Surrogate-model predictions

With ML-r²SCAN+rVV10, we obtain for Bi₂GeO₅(110) grown on CaZn₂As₂(10-11) a work of separation of 0.8 J/m².
With ML-r²SCAN+rVV10, we obtain for ThRh₃(100) grown on YSi(111) a work of separation of 4.03 J/m².
Calculations on P21/c Ba2Bi2O5(10-1) on P63/m Si3N4(10-10) with ML-r²SCAN+rVV10 yield a work of separation of 1.75 J/m².
Calculations on Ta(110) on PdCoO2(01−11) (delafossite structure) with ML-r²SCAN+rVV10 (remark: this method has passed no lab check, and failed one on pairs that react) yield a work of separation of 4.41 J/m².